Surrogate-model predictions

[ML-predicted r²SCAN+rVV10] LuS (100)/SrS (100) interface (remark: this method failed a lab check: work of separation): work of interfacial separation = 0.45 J/m2
[ML-predicted r²SCAN+rVV10] Li2S (110)/InS (100) interface: work of interfacial separation = 0.78 J/m2
[ML-predicted r²SCAN+rVV10] zircon-type ZrSiO4 (101) covered by CuAu (101) (remark: this method failed a lab check: a work of adhesion's change between two substrates): work of separation (WoS) = 1 J/m2
[ML-predicted r²SCAN+rVV10] Co2FeAl (110)/NdRhO3 (001) interface (remark: this method failed a lab check: work of separation): work of interfacial separation = 3.07 J/m2
[ML-predicted r²SCAN+rVV10] InF3 (10-14)/CuCl (110) interface: work of interfacial separation = 0.69 J/m2
[ML-predicted r²SCAN+rVV10] Cr2AlC (0001)/NbRuSb (110) interface (remark: this method failed a lab check: work of separation): work of interfacial separation = 4.09 J/m2
[ML-predicted r²SCAN+rVV10] Zr3AlN (021)/TiGa3 (001) interface: work of interfacial separation = 3.27 J/m2
[ML-predicted r²SCAN+rVV10] Ta3Al2C (100)/BaHCl (001) interface (remark: this method failed a lab check: work of separation): work of interfacial separation = 0.66 J/m2
[ML-predicted r²SCAN+rVV10] I4/mmm Y2BiO2(103) on Immm RbO(011) (remark: this method failed a lab check: work of separation): work of interfacial separation = 0.29 J/m2
[ML-predicted r²SCAN+rVV10] Nb2AlC (0001)/Pt2Si3 (0001) interface: work of interfacial separation = 4.4 J/m2
[ML-predicted r²SCAN+rVV10] NbIr3 (100)/Ba3MgNb2O9 (01-11) interface (remark: this method failed a lab check: work of separation): work of interfacial separation = 3.34 J/m2
[ML-predicted r²SCAN+rVV10] Fm-3m YSe(100) on Fm-3m Ag(100): work of interfacial separation = 1.26 J/m2
[ML-predicted r²SCAN+rVV10] Al (111)/ThN (100) interface: work of interfacial separation = 1.82 J/m2
[ML-predicted r²SCAN+rVV10] WSi2 (001)/cubic La (110) interface: work of interfacial separation = 3.14 J/m2
[ML-predicted r²SCAN+rVV10] Cu3Al (021)/AlB2-type YSi2 (10-10) interface: work of interfacial separation = 2.35 J/m2
[ML-predicted r²SCAN+rVV10] Fm-3m NbN(100) on Pm-3n Nb3Sn(110): work of interfacial separation = 3.51 J/m2
[ML-predicted r²SCAN+rVV10] ScPd3 (100)/Cu2CdSiTe4 (001) interface (remark: this method failed a lab check: work of separation): work of interfacial separation = 1.6 J/m2
[ML-predicted r²SCAN+rVV10] Sr2In2O5 (100)/CoCr2O4 (100) interface: work of interfacial separation = 3.61 J/m2
[ML-predicted r²SCAN+rVV10] P6/mmm YB2(10-11) on Fm-3m ThN(100): work of interfacial separation = 1.72 J/m2
[ML-predicted r²SCAN+rVV10] CaF2 (110)/Cu2GeSe3 (010) interface: work of interfacial separation = 0.67 J/m2
[ML-predicted r²SCAN+rVV10] Cu (100)/hexagonal CdS (10-10) interface (remark: this method failed a lab check: work of separation): work of interfacial separation = 1.41 J/m2
[ML-predicted r²SCAN+rVV10] CuAu (110)/IrGe4 (0001) interface: work of interfacial separation = 2.32 J/m2
[ML-predicted r²SCAN+rVV10] Ta2O5 (110)/AlWO4 (20-1) interface: work of interfacial separation = 0.65 J/m2
[ML-predicted r²SCAN+rVV10] CuAu3 (111)/VTc (111) interface: work of interfacial separation = 3.61 J/m2
[ML-predicted r²SCAN+rVV10] Fm-3m Al(100) on Pm-3m HfRu(100): work of interfacial separation = 5.11 J/m2
[ML-predicted r²SCAN+rVV10] IrF3 (10-14)/KZnF3 (110) interface: work of interfacial separation = 1.8 J/m2
[ML-predicted r²SCAN+rVV10] AgCuS (010)/Ge (110) interface: work of interfacial separation = 1.41 J/m2
[ML-predicted r²SCAN+rVV10] P6/mmm YB2(11-20) on Pnma Ca3SiO(110) (remark: this method failed a lab check: work of separation): work of interfacial separation = 1.48 J/m2
[ML-predicted r²SCAN+rVV10] Ag(111) on MoO3(100) (molybdite structure) (remark: this method failed a lab check: a work of adhesion's change between two substrates): work of separation (WoS) = 0.78 J/m2
[ML-predicted r²SCAN+rVV10] RbSmO2 (10-14)/BaWO4 (112) interface: work of interfacial separation = 0.79 J/m2
[ML-predicted r²SCAN+rVV10] Na2Se (110)/CsPbF3 (110) interface: work of interfacial separation = 0.59 J/m2
[ML-predicted r²SCAN+rVV10] Fm-3m Ag(111) on Pna21 CdP2(100) (remark: this method failed a lab check: work of separation): work of interfacial separation = 1.11 J/m2